rhombohedral KMn₂O₁₂P₃ (#167)
functional: ML-r2SCAN+U
mh: 2.86 m0

monoclinic Al₉Mn₃Sr (#12)
functional: ML-r²SCAN
E_form: -0.24 eV/atom

a-Ge₆₆Te₃₄ (at.%)
functional: ML-r²SCAN
remark: a learned potential made the glass
ε(0): 29.1

fluorite CaF₂(111) on tetragonal Cu₂WS₄(001)
functional: ML-r2SCAN+rVV10 with HSE06 band edges
barrier height for holes going from CaF₂ to Cu₂WS₄: -3.19 eV